| Crystal | Symmetry | Theory | Predicted band gap [eV] |
|---|---|---|---|
| Sr2Zr2(SeO6)(BO3)2 | C2 | ML-HSE | 4.85 |
| MgBeGe2N4 | P1 | ML-HSE | 4.35 |
| CuBTe | Fm-3 | ML-HSE | 0.00 |
| Ti7Ru2O7 | P-421m | ML-HSE | 0.00 |
| LiAgSnO3 | R3m | an ML model of an optimally tuned hybrid with spin-orbit coupling | 3.09 |
| RaCdAs3PO12 | I4/m | ML-HSE | 4.65 |
| Ca2TlCuAgAu6 | C2/m | ML-HSE | 0.00 |
| CoPO4 | C2/m | ML-G0W0 with spin-orbit coupling | 2.63 |